Machine-learning estimates, not calculations

estimated r²SCAN gives interstitial Bi diffusion in monoclinic Al2O3 (#12) (θ-phase, -1 charge state) a migration barrier of 0.67 eV.
ML-estimated HSE06 gives W_Si-Si_i in orthorhombic Si2N2O (#36) a pair binding energy (p-type limit, EF = Ev, isolated defects minus complex) of -2.34 eV.
surrogate r²SCAN gives the Co–vacancy pair moving on the C sublattice in cubic C (#227) (diamond-cubic, neutral) a migration barrier of 7.48 eV.
ML-HSE06 gives O_Hf-Cu_i in o-HfO2 (#29) (remark: shallow levels aren't counted) a (2-/3-) defect level below the bottom of the conduction band of 2.01 eV.
ML-predicted HSE06 predicts that O_N-Zr_B in h-BN (#194) (remark: shallow levels aren't counted) has a donor ionization energy (+/0) of 2.67 eV.
ML-r²SCAN predicts that interstitial Y diffusion in rhombohedral LaAlO3 (#167) (rhombohedral, +3 charge state) has a migration barrier of 2.32 eV.
ML-predicted HSE06 gives Li_i-Li_i in beta-Ga2O3 a pair binding energy (Li_i^+ + Li_i^+ -> (Li_i-Li_i)^2+, isolated defects minus complex) of -0.19 eV.
estimated HSE06 predicts that Al on La's site next to Be on La's site in hexagonal La2O3 (P-3m1) (remark: shallow levels aren't counted) has a (+/-) defect level above the top of the valence band of 1.2 eV.
surrogate HSE06 gives Ti_C-O_i in 4H-SiC (remark: shallow levels aren't counted) a (0/2-) defect level above the top of the valence band of 2.51 eV.
ML-estimated r²SCAN predicts that the Li–vacancy pair moving on the Y sublattice in cubic Y2O3 (#206) (bixbyite, -5 charge state) has a migration barrier of 1.93 eV.
estimated HSE06 predicts that N_O-Na_Hf in monoclinic ordered Hf0.5Zr0.5O2 (#7) (an ordered alloy) has a pair binding energy (EF = Ev + Eg/2, isolated defects minus complex) of -0.8 eV.
ML-HSE06 gives W_Zr-K_i in monoclinic ZrO2 (#14) (remark: shallow levels aren't counted) an acceptor ionization energy (0/-) of 4.98 eV.
ML-predicted HSE06 predicts that Be on Ga's site next to Cu on In's site in CuAu-I ordered InGaAs2 (P-4m2) (an ordered alloy) has a pair binding energy (n-type limit, EF = Ec, isolated defects minus complex) of -0.56 eV.
ML-HSE06 predicts that Cr_i-H_i in GaN has a pair binding energy (Cr_i^2+ + H_i^+ -> (Cr_i-H_i)^3+, isolated defects minus complex) of -0.5 eV.
ML-HSE06 gives Ga_O-Sb_Si in alpha-quartz SiO2 (remark: shallow levels aren't counted) a (3+/2+) defect level above the top of the valence band of 1.15 eV.
estimated HSE06 gives the complex formed by Al at the In position and the vanadium interstitial in InP a pair binding energy (Al_In^0 + vanadium_i^0 -> (Al_In-vanadium_i)^0, isolated defects minus complex) of 0.16 eV.
ML-predicted r²SCAN gives interstitial Zr diffusion in cubic Y3Al5O12 (#230) (garnet, +4 charge state) a migration barrier of 1.67 eV.
estimated HSE06 gives Be on Ti's site next to Cl on O's site in rutile TiO2 (P42/mnm) a pair binding energy (Be_Ti^0 + Cl_O^3+ -> (Be_Ti-Cl_O)^3+, isolated defects minus complex) of 1.66 eV.
estimated HSE06 predicts that Ag_Si-Lu_Si in β-Si3N4 (remark: shallow levels aren't counted) has a (2-/3-) defect level below the bottom of the conduction band of 3.03 eV.
ML-HSE06 predicts that Mg_Al-Be_i in AlN has a pair binding energy (neutral defects, isolated defects minus complex) of 3.48 eV.
ML-estimated r²SCAN predicts that Ca migration by the interstitial mechanism in Cu2O (Pn-3m) (cuprite, charge +2) has a migration barrier of 0.32 eV.
estimated HSE06 predicts that Be_In-Be_In in bixbyite In2O3 (remark: shallow levels aren't counted) has an acceptor ionization energy (0/-) of 1.7 eV.
ML-predicted HSE06 gives Ge on Ce's site next to interstitial Co in ceria (CeO2) (Fm-3m) (remark: shallow levels aren't counted) a (4+/3+) defect level above the top of the valence band of 0.62 eV.
ML-predicted HSE06 predicts that Sb_Ge-Be_i in zinc blende Si0.5Ge0.5 (an ordered alloy) has a pair binding energy (Sb_Ge^+ + Be_i^0 -> (Sb_Ge-Be_i)^+, isolated defects minus complex) of 0.25 eV.